crystal  space group  functional  result
Li3TlRh2O6  C2/m, No. 12  ML-DFT (r2SCAN)  hole mass 4.1 m_e
K6Ti3Br4Cl6F8  C2/m, No. 12  ML-r2SCAN+rVV10  hole mass 2.90 m_e
Sr3ScP3  Pnma, No. 62  ML-r2SCAN+rVV10  hole mass 1.84 m_e
AlTeN2O8F3  Pmn21  ML-r2SCAN+rVV10, averaged at 300 K  mean hole mass 7.4 mₑ
Pr2SOF2  Pbca, No. 61  ML-DFT (r2SCAN)  hole mass 1.71 m_e
La4H6Br6O  Cc, No. 9  ML-r2SCAN+rVV10  hole mass 7.7 m_e
C14H14O2Te  P-1, No. 2  ML-r2SCAN+rVV10  hole mass 5.7 m_e
Sr3Al2Ge3O12  Ia-3d, No. 230  ML-DFT (r2SCAN)  hole mass 5.5 m_e
KSO3Cl  P-1  ML-DFT (r2SCAN)  hole mass 11.6 m_e
CdYAuS3  Cmcm, No. 63  ML-DFT (r2SCAN)  hole mass 0.86 m_e
HfGa2Bi2PtO10  R3, No. 146  ML-DFT (r2SCAN)  hole mass 3.3 m_e
Al2GeS  I-42d  ML-r2SCAN+rVV10  hole mass 0.79 m_e